Surrogate-model predictions

- monoclinic HfO2, single Ta atom replacing Hf paired with one P atom in place of a host Hf atom at nearest-neighbour distance: ML-predicted HSE06 (remark: shallow levels aren't counted) ε(-2/-3) above the valence band maximum 5.12 eV
- θ-Al2O3, first-neighbour pair formed by a single C atom replacing Al and substitutional Zr on the Al site: estimated HSE06 (remark: shallow levels aren't counted) thermodynamic +2/0 level above the valence band 3.94 eV